Neural-network predictions for possibly hypothetical materials (not calculations)

Crystal	Space group	Method	Result
C4Ga10Hf9Ta6V2	R-3m	ML-r²SCAN	estimated band gap 0.00 eV
YZrAgAu	P4mm	ML-r²SCAN	unscreened plasma frequency 3.82 eV
Y2Ag2Te3S	Pmc21	ML-r²SCAN+rVV10, without spin-orbit coupling, averaged at 300 K, over all directions	avg. m_h* 0.46 m₀
B2Ba4Br2O11PoTb2	P1	ML-HSE06	optical dielectric constant 3.54